Machine-learning estimates, not calculations

ZrO2, interstitial Au, q = -1, tetragonal / ML-predicted HSE06 / diffusion barrier 1.31 eV
β-Si3N4, C_Si substitutional defect directly beside a single C atom replacing Si / ML-HSE06 / E_B (neutral) 0.48 eV